# Properties predicted by machine learning (not first-principles results)

PbGe6O14 in C2/m, neutral oxygen vacancy, O-rich / ML-r2SCAN+rVV10 / ΔEf 2.47 eV
InAs/Hg0.0625Mg0.9375Se interface on a (001) GaSb substrate / ML-HSE06+SOC (remark: this method failed a lab check) / CBM of Hg0.0625Mg0.9375Se relative to InAs 1.12 eV
SrCa2Pd8Pt (10-17) surface in R-3m / ML-r2SCAN meta-GGA / E_vac − EF 3.67 eV
RaLu2Al6Se13 in C2/m / ML-G0W0 with spin-orbit coupling / estimated bandgap 3.63 eV
Mn on amorphous HfSiO4 / ML-r2SCAN meta-GGA (remark: a learned potential made the glass) / work per unit area to separate the interface without relaxation 1.64 J/m²
Ti4O3N in Pm-3m / ML-r2SCAN meta-GGA (remark: without LO-TO splitting) / ω_max(Γ) 544 1/cm
Cd3Ga2BiAsO11 in P312 / ML-r2SCAN meta-GGA / heat of formation -1.41 eV per atom
LaGdO2Te in I4mm / ML-r2SCAN+U / effective mass of holes 0.58 m0
Sr4CuNi4Pt3 in Ama2 / ML-r2SCAN meta-GGA / B0 81 GPa
Cd3(AsO4)2 in P2_1/c, lithium dopant on a cadmium site / ML-HSE06 hybrid DFT (remark: further charges may be stable) / (−1/0) CTL above the VBM 0.68 eV
ZrSc2Al2B3W2 in Cccm / ML-r2SCAN meta-GGA / heat of formation -0.57 eV per atom
Sr2YAgSe4 in P2/m, calcium dopant on a silver site / ML-r2SCAN+rVV10 with HSE06 band edges (remark: further charges may be stable) / (−1/0) CTL above the VBM 2.04 eV
amorphous B45C42Al13 at 2.112 g/cm³ / ML-r2SCAN+rVV10 (remark: a learned potential made the glass) / formation energy per atom (E_form) 0.28 eV per atom
solid solution of iodine in copper at a temperature of 750 K / ML-r2SCAN meta-GGA / grain boundary segregation free energy -1.27 eV
Ca5Mn3Co2H33 in P-3 / ML-r2SCAN meta-GGA / estimated bandgap 0.55 eV
BeZr–a-Al2O3 interface / ML-r2SCAN meta-GGA (remark: a learned potential made the glass; this method failed a lab check) / gate electrode EWF 3.64 eV
GaGeSi glass (atomic ratio Ga:Ge:Si = 7:90:3) / ML-HSE06 hybrid DFT (remark: a learned potential made the glass) / estimated Eg excluding tail states 1.62 eV
LaSbS3 in R3m, Li on Sb's site / ML-r2SCAN with HSE06 band edges (remark: further charges may be stable) / (−1/0) CTL above the VBM 0.18 eV
TlBiP2S6 in P2_1 / ML-HSE06 hybrid DFT / estimated bandgap 2.62 eV
TiRh3Zn2 (11-20) surface in P-3m1 / ML-r2SCAN+rVV10 / γ_surf 2.38 J/m²
Mn2SnF8 in C2/m / ML-r2SCAN+U / shear modulus G 24.0 GPa
a-SiO2/(Be,Lu)Ox/a-HfO2 (interlayer with Be:Lu = 50:50 and 10.9×10¹⁴ cations cm⁻²) / ML-r2SCAN meta-GGA (remark: a learned potential made the glass; this method failed a lab check; the HfO2 is largely crystalline) / threshold voltage shift -0.130 V
Ba3Al2P4 in C2/c, P vacancy / ML-DD-RSH-CAM (remark: further charges may be stable) / (−1/0) CTL above the VBM 1.76 eV
amorphous GaNbO4 on GaN / ML-r2SCAN with hybrid band edges (remark: a learned potential made the glass; this method failed a lab check) / conduction band offset (barrier for electrons) 1.18 eV